Values estimated by a neural network.

We ran an ML model of the study of adsorption in HSE06 (starting from r2SCAN's structures) on a Hf<sub>3</sub>C<sub>2</sub>N(010) slab (Immm) and found that its hybrid-DFT (HSE06) adsorption energy for *H is -0.2 eV. When the (010) surface of Li3Fe11 (Immm) is calculated with an ML model of the study of adsorption in HSE06 (starting from r2SCAN+rVV10's structures), the hybrid-DFT (HSE06) adsorption energy for *H is -0.8 eV. When a Nb<sub>2</sub>MoN<sub>2</sub>(201) slab (P4/mbm) is calculated with an ML model of the study of adsorption in HSE06 (starting from r2SCAN+rVV10's structures), the hybrid-DFT (HSE06) adsorption energy for *H is -0.9 eV. When a Hf<sub>4</sub>Sb<sub>3</sub>RhSe<sub>6</sub>S<sub>8</sub>(02-21) slab (R-3m) is calculated with ML-RPBE, the hydrogen adsorption energy calculated with the RPBE functional is 0.0 eV. When a Ru<sub>3</sub>Ga(100) slab (P4/mmm) is calculated with ML-r2SCAN, the r2SCAN-calculated adsorption energy E<sub>ads</sub> for CO is -2.2 eV. We ran an ML model of the study of adsorption in HSE06+D4 (starting from r2SCAN's structures) on a Sc<sub>2</sub>Pt<sub>3</sub>Ni<sub>5</sub>(101) slab (Ibam) and found that its HSE06-D4 adsorption energy of H<sub>2</sub>O is -0.9 eV. When the (120) surface of Ca2Er2Al4Pd (Pmmm) is calculated with an ML model of the study of adsorption in HSE06 (starting from r2SCAN's structures), the HSE06 adsorption energy of OH is -2.3 eV. When a La<sub>3</sub>BiTi<sub>4</sub>O<sub>14</sub>(10-11) slab (R-3m) is calculated with an ML model of the study of adsorption in HSE06 (starting from r2SCAN's structures), the HSE06 adsorption energy of OH is 1.3 eV. We ran ML-RPBE on a LiSr<sub>2</sub>Ge<sub>3</sub>(010) slab (Fmmm) and found that its oxygen adsorption energy calculated with the RPBE functional is -0.9 eV. We ran an ML model of the study of adsorption in HSE06 (starting from r2SCAN's structures) on an YHf<sub>4</sub>O<sub>6</sub>(130) slab (Cmcm) and found that its HSE06 adsorption energy of CO is -2.8 eV. When the (20-1) surface of KV5Se8 (Cm) is calculated with an ML model of the study of adsorption in HSE06+D4 (starting from r2SCAN+rVV10's structures), the energy of adsorption of oxygen from D4-corrected HSE06 is 0.3 eV. When a K<sub>3</sub>USnClO<sub>9</sub>(112) slab (P4<sub>2</sub>/m) is calculated with an ML model of the study of adsorption in HSE06 (starting from r2SCAN's structures), the HSE06 adsorption energy of CO is -0.5 eV. We ran an ML model of the study of adsorption in HSE06 (starting from r2SCAN's structures) on the (112) surface of TiIr2Ag (I4/mmm) and found that its hybrid-DFT (HSE06) adsorption energy for *Cl is -1.6 eV. We ran ML-r2SCAN on a Fe<sub>3</sub>Sn<sub>7</sub>(213) slab (I4/mmm) and found that its r2SCAN-calculated adsorption energy E<sub>ads</sub> for CO is -1.5 eV. We ran ML-r2SCAN on a MoSi(101) slab (Pnma) and found that its r²SCAN adsorption energy of H is -0.7 eV. We ran ML-r2SCAN on the (001) surface of CdTi9S16 (Pc) and found that its r²SCAN adsorption energy of N is 0.5 eV. When a Mg<sub>2</sub>Ti<sub>3</sub>Cu(201) slab (P4mm) is calculated with ML-RPBE, the ΔE_CO* (RPBE) is -2.5 eV. When the (001) surface of SrZrO3 (Pnma) is calculated with an ML model of the study of adsorption in HSE06+D4 (starting from r2SCAN's structures), the energy of adsorption of fluorine from D4-corrected HSE06 is 0.4 eV. We ran ML-RPBE on the (10-2) surface of Ca3OsO6 (P21/c) and found that its oxygen adsorption energy calculated with the RPBE functional is 1.4 eV. When the (241) surface of Ba2Tm10Ag7Ir15 (Cmmm) is calculated with an ML model of the study of adsorption in HSE06+D4 (starting from r2SCAN's structures), the HSE06-D4 adsorption energy of OH is -1.6 eV. When a Li<sub>4</sub>Co<sub>2</sub>Al<sub>5</sub>(170) slab (Cmcm) is calculated with ML-RPBE, the hydrogen adsorption energy calculated with the RPBE functional is -0.5 eV. We ran an ML model of the study of adsorption in HSE06 (starting from r2SCAN's structures) on a V<sub>6</sub>Mn<sub>7</sub>(0001) slab (P-6m2) and found that its HSE06 adsorption energy of HCOO is -3.0 eV. We ran ML-RPBE on a Mn<sub>7</sub>C(100) slab (Cmmm) and found that its nitrogen adsorption energy calculated with the RPBE functional is -1.4 eV. When a Pt<sub>2</sub>Ga<sub>3</sub>Si(100) slab (Pn-3m) is calculated with ML-r2SCAN, the r²SCAN adsorption energy of F is -1.3 eV.